Approximate values: calculated results with some random noise added.

Approximate HSE06+SOC puts the electron SBH shift for an amorphous Ti0.33(Si,Ge)0.67 contact on Si0.5Ge0.5 (sample 4) with the Ge atom at site 4 of layer 2 (coordinated to 1 Ti, 3 Ge and 1 Si) replaced by Sn at about 0.0 eV.
Our approximate DFT (r2SCAN) estimate of the W_sep (unrelaxed) for crystalline VAlC2 on amorphous HfO2 (remark: a learned potential made the glass) is 2.6 J m⁻².
Property: metastable charge-state transition level (+/2+) referenced to the VBM; system: Mg on Si's site next to Si on C's site in 4H-SiC (P63mc); approximate DFT (r2SCAN) value: 0.24 eV.
Checked the approximate PBE0 charge-state transition level (2-/0) referenced to the VBM for the complex formed by barium on the hafnium site and strontium on the hafnium site in monoclinic hafnia (remark: the host may rearrange around Ba_Hf–Sr_Hf(0)) and got about 1.97 eV.
At the approximate DFT (r2SCAN) level, the max. ETS over solute jumps for diffusion of the P_Si-V_Si complex in 3C-silicon carbide (F-43m, no. 216, 1+ charge state) (remark: In r2SCAN the search met a form with two or more host atoms on other elements' sites, 3.4 eV under the path's top; The program warned of excitonic_instability at the lowest form or on the highest hop, so an electronic state may not be the lowest; At the highest saddle the closed shell isn't the lowest electronic state; If the spin changes on the way, to 2 unpaired electrons, the barrier in r2SCAN could be as low as 5.68 eV; If the spin changes on the way, to 2 unpaired electrons, the barrier in HSE06 could be as low as 6.40 eV) is about 6.9 eV.
Our approximate DFT (r2SCAN) estimate of the E(d = 4.16 Å) − E(nearest pair) for q = +1 (lowest found) for Mg on Sc's site next to a vacancy of O in cubic Sc2O3 (Ia-3) is 0.65 eV.
If approximate PBE0 is used for the complex formed by beryllium on the boron site and a nitrogen vacancy in zinc-blende boron nitride (remark: Be_B–v_N(-2) has rearranged away from the named sites; v_N can rearrange into a lower defect), the resulting E_bind (positive if bound) for Be_B′ + V_N′ -> (Be_B-V_N)′′ is about 0.21 eV.
Approximate hybrid DFT (HSE06) charge-state transition level (3+/6+) referenced to the VBM for N on O's site next to Sr on Hf's site in HfZrO4 (Pc, an ordered alloy) (remark: the host may rearrange around N_O–Sr_Hf(+6); N_O–Sr_Hf(+6) may not be converged; the host may rearrange around N_O–Sr_Hf(+3)): 1.1 eV.
